Learned estimates of DFT results for real and hypothetical materials

SrRhGa intermetallic (Pnma, No. 62), neutral missing rhodium atom (VRh), in the rhodium-rich limit | ML-r2SCAN meta-GGA | formation enthalpy: 1.31 eV
SrLaPt intermetallic (Pnma, No. 62), neutral missing platinum atom (VPt), in the platinum-rich limit | ML-r2SCAN meta-GGA | formation enthalpy: 3.20 eV